Estimates for ideal, clean interfaces

ML-r2SCAN+rVV10 run on R-3m Bi2Se3(0001) on I41/a BaWO4(101) finished: interface separation energy = 0.26 J/m²
ML-r2SCAN+rVV10 run on hexagonal ZnO(10-10) on top of TiO2(112) [I41/amd] finished: interface separation energy = 0.97 J/m²
ML-r2SCAN+rVV10 run on tetragonal CoSn2(110) on top of trigonal CaCd2Sb2(10-11) (remark: this method failed a lab check: work of separation) finished: interface separation energy = 0.94 J/m²
ML-r2SCAN+rVV10 run on marcasite-type OsSb2(110) on top of tetragonal ZnF2(110) finished: interface separation energy = 0.5 J/m²
ML-r2SCAN+rVV10 run on hexagonal Tm(0001) on top of hexagonal PdTe(0001) finished: interface separation energy = 3.62 J/m²
ML-r2SCAN+rVV10 run on orthorhombic HfSi2(001) on top of cubic C(110) (remark: this method failed a lab check: work of separation) finished: interface separation energy = 4.2 J/m²
ML-r2SCAN+rVV10 run on hexagonal MoC(11-20) on top of orthorhombic Sr2Si(001) (remark: this method failed a lab check: work of separation) finished: interface separation energy = 2.01 J/m²
ML-r2SCAN+rVV10 run on tetragonal BaTiO3(100) on top of orthorhombic CoAsS(010) finished: interface separation energy = 0.75 J/m²
ML-r2SCAN+rVV10 run on WC-type ZrTe(10-11) on top of orthorhombic GeSe(100) (remark: this method failed a lab check: work of separation) finished: interface separation energy = 1.48 J/m²
ML-r2SCAN+rVV10 run on hexagonal Ru(10-11) on top of orthorhombic YSi(010) finished: interface separation energy = 3.15 J/m²
ML-r2SCAN+rVV10 run on C2/c BiVO4(110) on P-3m1 CaZn2As2(10-11) finished: interface separation energy = 0.71 J/m²
ML-r2SCAN+rVV10 run on B2 PrHg(110) on top of CrB-type TaB(111) finished: interface separation energy = 2.55 J/m²
ML-r2SCAN+rVV10 run on hexagonal Ta2AlC(0001) on top of hexagonal NiSb(10-10) finished: interface separation energy = 3.27 J/m²
ML-r2SCAN+rVV10 run on fluorite-type PtIn2(111) on top of CsCl-type TbMg(100) finished: interface separation energy = 2.57 J/m²
ML-r2SCAN+rVV10 run on I4/mcm Mo5Si3(101) on P4/mmm NbIr(101) finished: interface separation energy = 4.62 J/m²
ML-r2SCAN+rVV10 run on I4/mmm Na4OI2(001) on F-43m GaSb(110) finished: interface separation energy = 0.18 J/m²